Q: What does ML-HSE give for GeLi<sub>6</sub>Te (I4<sub>1</sub>/amd)?
A: The predicted energy gap is 0.7 eV.

Q: What does ML-r²SCAN give for a (210)-oriented NNb<sub>2</sub>O<sub>5</sub>Sr<sub>2</sub> surface (P4/mmm)?
A: The r2SCAN E<sub>ad</sub>(CH<sub>3</sub>) is -0.1 eV.

Q: What does ML-r2SCAN+rVV10 give for amorphous AlSiCaON (24.5 at.% Al, 14.6 at.% Si, 8 at.% Ca, 11.1 at.% O and 41.8 at.% N) (remark: a learned potential made the glass)?
A: The density (d) is 3.0 g/cc.

Q: What does ML-HSE give for As<sub>4</sub>Mg<sub>2</sub>Mn<sub>4</sub>Zr (Pm)?
A: The predicted energy gap is 0.0 eV.

Q: What does ML-r²SCAN give for Hg<sub>4</sub>O (P-42<sub>1</sub>c)?
A: The bulk resistivity at room temperature is 79 μΩ-cm.

Task: estimate the ML-r²SCAN result for Ga<sub>7</sub>Li<sub>2</sub> (Cm).
Answer: hole effective mass 0.19 m₀

Q: What does ML-r2SCAN+rVV10 with HSE06 band edges give for a F dopant on a Se site (F<sub>Se</sub>) in K<sub>3</sub>NbSe<sub>4</sub> (Pnma) (remark: further charges may be stable)?
A: The ε(+1/0) − E<sub>v</sub> is 1.8 eV.

Task: estimate the ML-HSE06+SOC result for the interface of InP with Zn<sub>0.9375</sub>Mg<sub>0.0625</sub>Se<sub>0.1875</sub>Te<sub>0.8125</sub> on InP(110) (remark: this method failed a lab check).
Answer: E<sub>c</sub>(second layer) - E<sub>c</sub>(first layer) 0.9 eV